ML estimates for real and hypothetical materials (not simulated directly)

Compound & Method & Remark & Unrelaxed Wad [J m⁻²] \\
\hline
a-Al2O3/crystalline W3ScN4 interface, interfacial oxygen 2 nm⁻² & ML-DFT (r2SCAN) & a learned potential made the glass & 2.90 \\